Surrogate-model predictions for real and hypothetical materials

[ML-DFT-r2SCAN] (010) Mg₅As₂ surface (C2/c): E_vac − E_F = 3.44 eV
[ML-DFT-r2SCAN] (122) NbNiRh surface (Amm2): E_vac − E_F = 4.59 eV
[ML-r2SCAN+rVV10] (211) Rh₃PdIn₄ surface (Im-3m): E_vac − E_F = 4.57 eV
[ML-DFT-r2SCAN] (11-22) ZrBeAl surface (P-6m2): E_vac − E_F = 3.99 eV